Machine-learning estimates, not calculations

m-HfO₂, Ca_Hf-Cd_Hf complex
functional: estimated HSE06
pairing energy (Ca_Hf× + Cd_Hf× → (Ca_Hf-Cd_Hf)×, positive if bound): 0.89 eV

α-Al2O3 in R-3c, Sn on Al's site next to W on Al's site
functional: ML-estimated HSE06
pairing energy (Sn_Al′ + W_Al′′ → (Sn_Al-W_Al)′′′, positive if bound): 0.24 eV